Calculated results with some random noise added

Crystal & Space group & System & Functional & Remark & Result \\
\hline
4H-SiC & P63mc & single P atom replacing C paired with Cl on the C sublattice at nearest-neighbour distance & approximate HSE06 & - & +2/+1 level, VBM-referenced 2.43 eV \\
quartz-type GeO2 & - & one Hf atom in place of a host Ge atom adjacent to a single F atom replacing O & approximate HSE06 & - & binding energy (positive if they attract) (Fermi level at mid-gap) 0.59 eV \\
wurtzite AlN & - & single Al vacancy and Hf on the Al sublattice on neighbouring sites & approximate HSE06 & v_Al can rearrange into a lower defect & complex binding energy, Hf_Al(+1) + v_Al(-1) → Hf_Al–v_Al(0) 1.3 eV \\
α-quartz SiO2 & - & Li at an interstitial site paired with a single Ga atom replacing Si at nearest-neighbour distance & approximate HSE06 & Ga_Si–Li_i can rearrange into a lower defect & complex binding energy, Ga_Si(-1) + Li_i(+1) → Ga_Si–Li_i(0) 1.63 eV \\
Hf0.5Zr0.5O2 in hafnia's polar orthorhombic form, with Hf and Zr in alternate (001) planes & - & La on Zr's site next to Sr on Hf's site & approximate HSE06 & - & complex binding energy for total charge -1 0.33 eV \\
monoclinic HfO2 & - & In_Hf-V_O complex & approximate HSE06 & - & neutral-state association energy 4.29 eV \\
silicon & - & first-neighbour pair formed by a single Te atom replacing Si and Al at a site normally held by Si & approximate HSE06 & - & binding energy of the neutral pair 2.31 eV \\
bulk 2H-MoS2 & - & interstitial Ti atom with charge +2, unpaired electrons: 2 & approximate r2SCAN & r2SCAN's barrier changed by -0.16 eV from the smaller supercell to the larger, so it may not be converged in the cell's size & activation energy for migration (within the (0 0 1) plane) 1.53 eV \\
bcc W & - & C on interstitial sites & approximate r2SCAN & - & migration energy (in all three dimensions) 1.66 eV \\
A-type La2O3 & - & substitutional Si on the La site in the first coordination shell of an empty La lattice site & approximate HSE06 & the host may rearrange around Si_La–v_La(-4); Si_La–v_La(-4) may not be converged; Si_La–v_La can rearrange into a lower defect & binding energy (attraction positive) for Si_La(-1) + v_La(-3) → Si_La–v_La(-4) 0.48 eV \\
Ta & Im-3m & Zn hopping via vacancies, bcc, on Ta's site, paired with a vacancy of Ta & approximate r2SCAN & - & migration barrier (in all three dimensions) 1.23 eV \\
C & Fd-3m & N_i in the 0 charge state, diamond-cubic, unpaired electrons: 1 & approximate HSE06 & - & kinetic barrier to long-range diffusion (in all three dimensions) 2.15 eV \\